Surrogate-model predictions

Task: estimate the ML-predicted HSE06 result for interstitial vanadium diffusion in 4H-SiC (singly negative).
Answer: migration barrier 2.85 eV

Q: What does ML-estimated HSE06 give for a nearest-neighbor pair of interstitial C and In in place of one Hf atom in HfO2 (Pca21)?
A: The binding energy for In_Hf(-1) + C_i(+4) → In_Hf–C_i(+3) is 1.24 eV.